crystal	symmetry	theory	conduction-band effective mass [m0]
Cs2KPO4	Imm2	ML-r2SCAN meta-GGA	0.47
rhombohedral Ce3AsN3	R-3, #148	ML-r2SCAN meta-GGA	12.3
rhombohedral NbK3TeS3	R3m, #160	ML-r²SCAN+rVV10	1.76
triclinic potassium plumbite (K2PbO2)	P-1, #2	ML-r2SCAN meta-GGA	0.91
triclinic CuIn2Be3Si2N7	P-1, #2	ML-r²SCAN+rVV10	0.38
triclinic Cr2AuO6	P-1, #2	ML-r²SCAN+U	3.8
tetragonal Sn2Ag4Mg2TeS7	I-42m, #121	ML-r²SCAN+rVV10	0.186
trigonal NaDy(TaO4)2·H2O	P3_121, #152	ML-r2SCAN meta-GGA	1.52
orthorhombic Ni2Y2CaBaF14	Pnma, #62	ML-r²SCAN+U	34
orthorhombic NiCr3LaP13O38	Imma, #74	ML-r²SCAN+U	32
MgBeSe2	Pmn21	ML-r²SCAN+rVV10	0.40
cubic YRbAg2F6	Fm-3m, #225	ML-r2SCAN meta-GGA	0.57
triclinic C14H15ClBr2OPd	P-1, #2	ML-r²SCAN+rVV10	8.0
fergusonite neodymium orthoniobate	-	ML-r2SCAN meta-GGA	1.61
cubic Zn2NiBaF8	P2_13, #198	ML-r2SCAN meta-GGA	3.0
K2Pb2Te3	C2/c	ML-r²SCAN+rVV10	0.34
monoclinic Ag3CsSe2	C2/m, #12	ML-r2SCAN meta-GGA	0.190
triclinic Ni5Mn5Sb6O22	P-1, #2	ML-r²SCAN+U	0.96
cubic YKRb2H6	Fm-3m, #225	ML-r2SCAN meta-GGA	0.67
Na3PaTe4	Cmmm	ML-r²SCAN+rVV10	10.1
triclinic C40H32N2O4	P1, #1	ML-r²SCAN+rVV10	6.8
Ag2MgHfO4	Cc	ML-r2SCAN meta-GGA	0.57
triclinic HgMgSrS3	P-1, #2	ML-r²SCAN+rVV10	0.35
monoclinic CrScGe4H4O8	C2/m, #12	ML-r2SCAN meta-GGA	4.8
Na3H5P4O14	C2/c	ML-r2SCAN meta-GGA	0.54
tetragonal MnSr4O5	I4, #79	ML-r²SCAN+rVV10	0.54
monoclinic ZnSrC4N4O4	P2_1, #4	ML-r2SCAN meta-GGA	4.5
monoclinic SnGaCaI3Br3	P2_1, #4	ML-r²SCAN+rVV10	1.40
trigonal PtTl2As2O6	P-3, #147	ML-r²SCAN+rVV10	0.80
hexagonal Ni2Ca2SeSO2	P6_3, #173	ML-r2SCAN meta-GGA	2.10
monoclinic HoNaCl4	P2/c, #13	ML-r²SCAN+rVV10	2.16
rhombohedral Ti2CrAs3O12	R-3c, #167	ML-r²SCAN+U	8.7